AlO₁.₀₉N₀.₂₇ in contact with 1L-MoS₂
functional: ML-r2SCAN with hybrid band edges
remark: a learned potential made the glass; this method failed a lab check
electron barrier: 2.02 eV

1L-Sb₂Te₃ contacted by CoSi₂(111)
functional: ML-r2SCAN+rVV10 with HSE06 band edges
remark: this method failed a lab check
electron barrier: -0.03 eV